Estimates, from a fitted model

# ML-estimated bandgap [eV]; ML-estimated volume per atom [Å^3]; ML-estimated energy of formation [eV/atom]
Fe2Si3 | 0.57, 12.1, -0.34
Li2.76Na0.24BO3 (No. 62) | 6.75, 9.1, -2.5
CrGaB2O6 | 3.78, 8.7, -2.5
Ag7SbTe6 | 0.55, 26, -0.13
La2Pd2S7 | 1.18, 21, -1.3
Ba3InS3.76O0.24Cl | 3.43, 28, -2.1
Cu3Sb6S10Br | 1.30, 23, -0.35
Ni3Er2(PS4)4 (Pbcn) | 1.73, 21, -0.78
BaNiSnSe4 | 1.10, 27, -0.9
Nd2MoO6 | 3.36, 14.0, -3.1
Sn0.09Pb0.91Se | 0.12, 29, -0.49
Al0.2SbGa0.8 | 0.93, 29, -0.24
Li2Ga2SiS6 | 4.07, 20, -1.1
In1.8Cu1.17Se1.83 | 0.93, 23, -0.41
Tl2BiP1.9Te0.1S7 | 1.81, 25, -0.40
AlSe | 2.32, 24, -1.0
Mn0.01Pb0.99Se | 0.25, 29, -0.50
HoMnS2.4O0.6 | 1.14, 18.4, -1.9
Ba4Bi2Sb9 | 0.23, 34, -0.66
CaGa4Te7 | 1.23, 31, -0.68
Ca12O29Zn17 (No. 216) | 3.99, 13.1, -2.4
Tl0.8In0.37Sn0.63Se2 | 1.25, 29, -0.48
Br6Na6O20Pt | 3.14, 15.0, -0.64
Cs4Er2CdCl12 | 6.01, 31, -2.4
Cu1.75Bi0.25O | 1.90, 14.1, -0.59
Ca2FeSbO6 | 2.28, 11.6, -2.5
K2SrSiS4 | 4.16, 26, -1.6
Sn0.99Mn0.01O2 | 3.75, 11.8, -2.0
CsYS2 | 3.89, 29, -2.2
CuPt2S3 | 0.81, 17.5, -0.38
Sc2Sn3N6 | 2.06, 12.5, -0.71
Al1.95In0.05Se3 | 3.07, 25, -1.2